Estimates, from a fitted model

# ML-estimated thermal conductivity [W/(m K)]; ML-estimated incompressibility [GPa]; ML-estimated volume per atom [Å³]; ML-estimated Debye temperature [K]; ML-estimated rigidity [GPa]
HfPd₄P₂: 7.2, 170, 14.92, 250, 46.4
Zn₂TeBrF₅: 1.24, 35, 17.04, 230, 16.8
Tl₃ScTe₅: 0.68, 26, 32.1, 130, 11.5
CuZn₁.₃₂Sn₀.₆₈S₄: 1.61, 69, 19.46, 300, 28.1
Li₂HfS₃: 1.85, 49, 17.70, 320, 33.5
FePtSn: 18.7, 140, 18.13, 220, 36.2
Er₂Yb₂Ho₂Si₆O₂₁: 4.01, 150, 12.65, 480, 68
Ho₃Rh₅O₁₂ (#230): 6.5, 190, 11.69, 430, 75
TbCuCl₅ (#15): 1.16, 25, 24.8, 200, 11.0
P41 Ce2Ge2O7: 2.66, 120, 13.68, 420, 53
Ca₅V₃O₁₂Cl (#176): 2.41, 75, 14.27, 450, 35.5
Zn₃GaP₃: 3.98, 74, 18.80, 370, 45.4
Zn₃As₄Cd₃: 1.50, 61, 22.3, 220, 24.2
VBr5: 0.90, 10, 30.9, 120, 5.5
HgN₃O₄Cl₃: 1.04, 11, 18.84, 150, 6.2
ZnSnP₁.₇₂As₀.₂₈: 3.56, 69, 22.9, 340, 38.6
Ge₀.₉₇Te₀.₀₃S₂: 3.34, 20, 25.0, 240, 13.6
InSiSe₃: 1.32, 37, 25.1, 200, 17.6
BaBi₆Se₈S₂: 0.59, 43, 28.5, 180, 20.8
TiNiO: 4.99, 190, 10.80, 490, 81
Rb₅MoO₄N: 0.88, 27, 22.5, 180, 10.9
Bi₁₀W₃O₂₄: 1.13, 70, 14.49, 270, 40.5
Cs₂Tl₂IBr₅: 0.240, 13, 39.7, 110, 6.3
Si0.95Pb0.05O2: 4.39, 42, 12.93, 510, 40.9
Sm₃Al₅O₁₂: 8.3, 180, 11.13, 640, 106
Cu₆H₁₂Pb₆O₂₄: 2.71, 66, 10.64, 290, 27.6
NaAg₉O₅: 1.02, 70, 16.38, 170, 14.1
TbEuTl2B6O13: 3.21, 67, 12.78, 350, 32.3
Tb₃Fe₅S₁₂: 2.55, 64, 19.50, 300, 31.3
Al₂GaP₃: 27.0, 90, 20.5, 480, 49.7
MoPt₂O: 19.3, 280, 13.28, 310, 97
YPdP: 3.08, 120, 18.02, 320, 57